Estimates, from a fitted model

ML-estimated band gap [eV]
BaZn(GeN2)2 3.2
Sr4PtO5.85S0.15 2.5
RbRe6Se8Cl3 1.6
Nd2B(VO4)3 (P6_3/m) 3.2
AlAs3Br9N3 2.7
SrO0.85S0.15 4.4
SnS1.8Se0.2 1.9
In1.4Ga0.6HgSe4 1.6
GaCrSe0.7S2.3 (Pnma) 1.6
GaN0.97O0.03 3.3
Sr1.86La0.14AlNbO6 4.0
Ba3Sn0.8Bi2.2Se8 0.77
LaCr0.6Sc0.4O3 3.0
H0.46SeO1.4Cl0.6 (Pnnm) 3.8
TePAu 0.78
Ba0.01Cd0.99Se 1.8